Machine-learning estimates, not calculations

cubic HfW2(100)/cubic Nb3Te(110) interface; surrogate r2SCAN+rVV10; work of separation 5.9 J/m²
cubic HfN(100)/tetragonal Zr5Te4(110) interface; surrogate r2SCAN+rVV10; work of separation 1.2 J/m²
P21/m TaSe3(001) on P-62m Pt2Ge(10-10); surrogate r2SCAN+rVV10; work of separation 1.2 J/m²
hexagonal TaSi2(10-10)/tetragonal Zr2Ni(211) interface; surrogate r2SCAN+rVV10; work of separation 4.3 J/m²
hexagonal NbN(10-11)/cubic Co2MnSi(110) interface; surrogate r2SCAN+rVV10; work of separation 3.8 J/m²
hexagonal Nb2AlC(0001)/cubic Sr3SnO(100) interface; surrogate r2SCAN+rVV10; work of separation 2.3 J/m²
Fe(110) on SiC(110) (zinc blende structure); surrogate r2SCAN+rVV10 (remark: this method failed its lab check); work of separation 3.9 J/m²
Ti(0001)/MoN(10−11) interface; surrogate r2SCAN+rVV10 (remark: this method has passed no lab check, and failed one on pairs that react); work of separation 5.4 J/m²
Pb(111)/B-ended W2B(001) interface; surrogate r2SCAN+rVV10 (remark: this method has passed no lab check, and failed one on pairs that react); work of separation 1.4 J/m²
Au(001)/CaTiO3(001) interface; surrogate r2SCAN+rVV10 (remark: this method failed a lab check: a work of adhesion's change between two substrates); work of separation 0.8 J/m²
P63/mmc SrIn2P2(10-10) on I4/mmm Tb2O2Te(103); surrogate r2SCAN+rVV10; work of separation 0.6 J/m²
cubic TiRe(110)/rhombohedral Ca2Pt3O8(0001) interface; surrogate r2SCAN+rVV10 (remark: this method failed a lab check: work of separation); work of separation 3.9 J/m²
monoclinic Pd5B2(100)/monoclinic Nb2O5(100) interface; surrogate r2SCAN+rVV10 (remark: this method failed a lab check: work of separation); work of separation 1.9 J/m²
cubic ZrRh3(100)/cubic Au(110) interface; surrogate r2SCAN+rVV10; work of separation 3.8 J/m²
hexagonal Hf(10-10)/rhombohedral AgInO2(01-12) interface; surrogate r2SCAN+rVV10 (remark: this method failed a lab check: work of separation); work of separation 3.4 J/m²
NiAl(110)/corundum-structured Ga2O3(0001) interface; surrogate r2SCAN+rVV10 (remark: this method failed a lab check: a work of adhesion's change between two substrates); work of separation 1.4 J/m²
cubic Co2FeAl(111)/cubic Rh(100) interface; surrogate r2SCAN+rVV10; work of separation 4.9 J/m²
cubic Pt(111)/tetragonal Pd4S(110) interface; surrogate r2SCAN+rVV10; work of separation 3.5 J/m²
hexagonal GaN(10-10)/cubic PbSe(100) interface; surrogate r2SCAN+rVV10; work of separation 0.9 J/m²
Na(110)/WSi2(101) interface; surrogate r2SCAN+rVV10 (remark: this method has passed no lab check, and failed one on pairs that react); work of separation 1.6 J/m²
monoclinic Co2Al9(101)/cubic CdSe(110) interface; surrogate r2SCAN+rVV10 (remark: this method failed a lab check: work of separation); work of separation 1.1 J/m²
trigonal Ti3O(0001)/tetragonal TaNi2(110) interface; surrogate r2SCAN+rVV10; work of separation 4.7 J/m²
orthorhombic W2C(010)/rhombohedral FeBO3(0001) interface; surrogate r2SCAN+rVV10 (remark: this method failed a lab check: work of separation); work of separation 2.3 J/m²
trigonal CaO2H2(0001)/hexagonal PbI2(0001) [4H polytype] interface; surrogate r2SCAN+rVV10; work of separation 0.2 J/m²
C2/m CuNbO3(110) on Fm-3m CaF2(110); surrogate r2SCAN+rVV10; work of separation 0.7 J/m²
tetragonal Co2B(211)/trigonal SiO2(10-10) interface; surrogate r2SCAN+rVV10 (remark: this method failed a lab check: work of separation); work of separation 2.5 J/m²
rhombohedral BaTiO3(11-20)/orthorhombic Na3AgO2(110) interface; surrogate r2SCAN+rVV10; work of separation 1.2 J/m²
cubic NdZn(110)/cubic ScS(100) interface; surrogate r2SCAN+rVV10; work of separation 1.2 J/m²
cubic NbC(100)/hexagonal BaAgSb(0001) interface; surrogate r2SCAN+rVV10 (remark: this method failed a lab check: work of separation); work of separation 0.5 J/m²
Fm-3m Rh(111) on Fd-3m MgAl2O4(100); surrogate r2SCAN+rVV10 (remark: this method failed a lab check: work of separation); work of separation 1.6 J/m²
orthorhombic ZrO2(100)/cubic BeS(100) interface; surrogate r2SCAN+rVV10; work of separation 2.1 J/m²
cubic TiTc(111)/rhombohedral TlErS2(0001) interface; surrogate r2SCAN+rVV10 (remark: this method failed a lab check: work of separation); work of separation 1.5 J/m²